Surrogate-model predictions

film of orthorhombic BaGeO3(001) on trigonal SrMg2As2(10-11) / estimated r2SCAN+rVV10 / work of separation: 0.7 J/m²
film of trigonal BaMg2P2(0001) on cubic AlSb(111)B / estimated r2SCAN+rVV10 / work of separation: 1.1 J/m²
Fd-3m YRh2(111) on Pm-3m TiIr3(111) / estimated r2SCAN+rVV10 / work of separation: 4.1 J/m²
I4/mcm Cr5B3(112) on Pmn21 Cu2MgSiS4(010) / estimated r2SCAN+rVV10 (remark: this method failed a lab check: work of separation) / work of separation: 2.3 J/m²
film of TaN(10-10) [P-62m] on cubic TbHg(110) / estimated r2SCAN+rVV10 / work of separation: 3.5 J/m²
film of D03 LaMg3(100) on orthorhombic Pb2OClF(010) / estimated r2SCAN+rVV10 (remark: this method failed a lab check: work of separation) / work of separation: 0.6 J/m²
film of tetragonal SrS2(001) on cubic TiPtSn(100) / estimated r2SCAN+rVV10 / work of separation: 2.7 J/m²
Rh(001) on top of Y2Si2O7(111) (thortveitite structure) / estimated r2SCAN+rVV10 (remark: this method failed a lab check: a work of adhesion's change between two substrates) / work of separation: 1.1 J/m²